Machine-learning estimates, not calculations

Task: estimate the ML-hybrid DFT (HSE06) result for Be on Al's site next to interstitial Mn in zinc-blende AlAs in F-43m (remark: shallow levels aren't counted).
Answer: acceptor ionization energy (0/-1) 1.92 eV

Q: What does ML-DFT (r2SCAN) give for tellurium interstitial migration in tetragonal SrTiO3 (charge state 0)?
A: The migration barrier is 1.14 eV.

Q: What does ML-predicted hybrid DFT (HSE06) give for a hydrogen–calcium defect pair (H_i–Ca_In) in bixbyite In2O3 (remark: shallow levels aren't counted)?
A: The ε(+1/0) − E_v is 0.33 eV.

Q: What does surrogate hybrid DFT (HSE06) give for Li on Al's site next to Nb on Al's site in wurtzite AlN in P63mc (remark: shallow levels aren't counted)?
A: The acceptor ionization energy (0/-1) is 4.03 eV.

Q: What does ML-predicted hybrid DFT (HSE06) give for a tin–hafnium defect pair (SnY–HfY) in cubic Y2O3?
A: The binding energy (neutral defects, energy released on pairing) is 2.19 eV.

Q: What does ML-predicted hybrid DFT (HSE06) give for a nitrogen–chlorine defect pair (N_i–Cl_i) in zinc blende GaP in #216 (remark: shallow levels aren't counted)?
A: The E_c − ε(+2/+1) is 2.04 eV.

Task: estimate the ML-predicted hybrid DFT (HSE06) result for Nb migration by the vacancy mechanism in GeO2 in P42/mnm (rutile, on Ge's site, paired with a vacancy of Ge, charge -3).
Answer: migration barrier 3.27 eV

Task: estimate the ML-hybrid DFT (HSE06) result for a tantalum–oxygen defect pair (TaSi–OSi) in zinc blende SiGe in #216 (ordered alloy phase).
Answer: binding energy (O_Si^{0} + Ta_Si^{0} ⇌ (O_Si–Ta_Si)^{0}, energy released on pairing) 0.85 eV

Q: What does ML-hybrid DFT (HSE06) give for zirconium interstitial migration in diamond-cubic Si (charge state 0)?
A: The migration barrier is 2.23 eV.

Task: estimate the surrogate hybrid DFT (HSE06) result for a zirconium–sodium defect pair (ZrHf–NaHf) in monoclinic HfO2.
Answer: binding energy (Na_Hf^{0} + Zr_Hf^{0} ⇌ (Na_Hf–Zr_Hf)^{0}, energy released on pairing) 0 eV

Task: estimate the ML-predicted hybrid DFT (HSE06) result for Se on O's site next to Ta on Zr's site in monoclinic ZrO2 in P21/c.
Answer: binding energy (n-type limit, E_F = E_c, energy released on pairing) 0.55 eV

Q: What does ML-estimated hybrid DFT (HSE06) give for a fluorine–iodine defect pair (F_i–I_C) in 3C-SiC in #216 (remark: shallow levels aren't counted)?
A: The donor ionization energy (+1/0) is 0.23 eV.

Q: What does ML-DFT (r2SCAN) give for Vac_O-mediated As_O diffusion in corundum Al2O3 (charge state -1)?
A: The migration barrier is 4.79 eV.

Task: estimate the ML-estimated hybrid DFT (HSE06) result for Lu on Sn's site next to interstitial O in alpha-SnO in P4/nmm (remark: shallow levels aren't counted).
Answer: acceptor ionization energy (0/-1) 0.21 eV

Task: estimate the ML-estimated DFT (r2SCAN) result for Vac_Ti-mediated Ta_Ti diffusion in rutile TiO2 (charge state -3).
Answer: migration barrier 2.43 eV

Task: estimate the ML-estimated hybrid DFT (HSE06) result for a phosphorus–copper defect pair (PO–CuSc) in cubic Sc2O3 in #206.
Answer: binding energy (Cu_Sc^{-2} + P_O^{-1} ⇌ (Cu_Sc–P_O)^{-3}, energy released on pairing) 0.44 eV